Task: estimate the ML-hybrid DFT (HSE06) result for KBaYS3 in C2/m (remark: without LO-TO splitting).
Answer: top zone-centre optical mode 277 cm-1

Task: estimate the ML-r2SCAN+rVV10 result for K6Rb11PaSb8Au6 in P21 (remark: without LO-TO splitting).
Answer: top zone-centre optical mode 190 cm-1

Q: What does ML-DFT (r2SCAN) give for TaRuP in Pnma (remark: without LO-TO splitting)?
A: The top zone-centre optical mode is 413 cm-1.

Task: estimate the ML-r2SCAN0 result for NbV4GeP3O22 in Pc (remark: without LO-TO splitting).
Answer: top zone-centre optical mode 1249 cm-1

Task: estimate the ML-r2SCAN+U result for Rb2Co(SeO4)2·2H2O in P-1 (remark: without LO-TO splitting).
Answer: top zone-centre optical mode 3590 cm-1

Task: estimate the ML-r2SCAN+U result for Y3Zn2Fe4WO18 in P-1 (remark: without LO-TO splitting).
Answer: top zone-centre optical mode 780 cm-1

Q: What does ML-DFT (r2SCAN) give for Zn3NiSn4As8 in P63 (remark: without LO-TO splitting)?
A: The top zone-centre optical mode is 246 cm-1.

Q: What does ML-r2SCAN+U give for BaMn2SnF11 in I4cm (remark: without LO-TO splitting)?
A: The top zone-centre optical mode is 616 cm-1.

Q: What does ML-DFT (r2SCAN) give for KSGeAs in C2/m (remark: without LO-TO splitting)?
A: The top zone-centre optical mode is 381 cm-1.

Q: What does ML-DFT (r2SCAN) give for Sr8Si3Ag2HgSe8 in I-42m (remark: without LO-TO splitting)?
A: The top zone-centre optical mode is 412 cm-1.

Q: What does ML-DFT (r2SCAN) give for MgAl4ZnSe8 in P2/m (remark: without LO-TO splitting)?
A: The top zone-centre optical mode is 433 cm-1.

Task: estimate the ML-DFT (r2SCAN) result for Pd3PtSn in Pnma (remark: without LO-TO splitting).
Answer: top zone-centre optical mode 207 cm-1

Q: What does ML-DFT (r2SCAN) give for Na4NpSc2PbS9 in P-1 (remark: without LO-TO splitting)?
A: The top zone-centre optical mode is 326 cm-1.

Q: What does ML-r2SCAN+rVV10 give for Mg2Sb3(BF4)4F9 in P1 (remark: without LO-TO splitting)?
A: The top zone-centre optical mode is 1155 cm-1.

Q: What does ML-r2SCAN+rVV10 give for K2H2S in I4/mmm (remark: without LO-TO splitting)?
A: The top zone-centre optical mode is 2273 cm-1.

Q: What does ML-DFT (r2SCAN) give for potassium tetrathiophosphate in P-421c (remark: without LO-TO splitting)?
A: The top zone-centre optical mode is 540 cm-1.

Task: estimate the ML-DFT (r2SCAN) result for Ca2BiInO6 in P21/c (remark: without LO-TO splitting).
Answer: top zone-centre optical mode 650 cm-1

Task: estimate the ML-DFT (r2SCAN) result for Ba2Sr4Fe9Te6O9 in P21 (remark: without LO-TO splitting).
Answer: top zone-centre optical mode 606 cm-1

Task: estimate the ML-r2SCAN+rVV10 result for Sr3EuN2I2 in P3m1 (remark: without LO-TO splitting).
Answer: top zone-centre optical mode 424 cm-1

Task: estimate the ML-DFT (r2SCAN) result for Mg21Sc8Sn3N24 in P42/m (remark: without LO-TO splitting).
Answer: top zone-centre optical mode 710 cm-1

Q: What does ML-r2SCAN0 give for SrLa2Mg4Ge3O14 in P-1 (remark: without LO-TO splitting)?
A: The top zone-centre optical mode is 845 cm-1.

Q: What does ML-r2SCAN+U give for Ra2Cu2O5 in P1 (remark: without LO-TO splitting)?
A: The top zone-centre optical mode is 660 cm-1.

Q: What does ML-r2SCAN+rVV10 give for MgAl4Au2Se6S2 in R3 (remark: without LO-TO splitting)?
A: The top zone-centre optical mode is 437 cm-1.

Q: What does ML-DFT (r2SCAN) give for Hf2RuAl3 in R-3m (remark: without LO-TO splitting)?
A: The top zone-centre optical mode is 418 cm-1.

Task: estimate the ML-DFT (r2SCAN) result for Ag2Al2TeO3 in C2 (remark: without LO-TO splitting).
Answer: top zone-centre optical mode 768 cm-1

Q: What does ML-DFT (r2SCAN) give for CaYCuAu in Amm2 (remark: without LO-TO splitting)?
A: The top zone-centre optical mode is 185 cm-1.

Q: What does ML-B3LYP give for Zn2MnO4 in P4122 (remark: without LO-TO splitting)?
A: The top zone-centre optical mode is 698 cm-1.

Task: estimate the ML-DFT (r2SCAN) result for Cs3KTe2O8 in P-3m1 (remark: without LO-TO splitting).
Answer: top zone-centre optical mode 838 cm-1

Q: What does ML-DFT (r2SCAN) give for SrBe3O4 in P-62c (remark: without LO-TO splitting)?
A: The top zone-centre optical mode is 1033 cm-1.

Task: estimate the ML-r2SCAN+rVV10 result for SrMn2Sb2 in P-3m1 (remark: without LO-TO splitting).
Answer: top zone-centre optical mode 195 cm-1

Q: What does ML-r2SCAN+rVV10 give for Sc6CoBr10 in P-1 (remark: without LO-TO splitting)?
A: The top zone-centre optical mode is 313 cm-1.

Q: What does ML-DFT (r2SCAN) give for HgMnGa4S8 in P-4 (remark: without LO-TO splitting)?
A: The top zone-centre optical mode is 374 cm-1.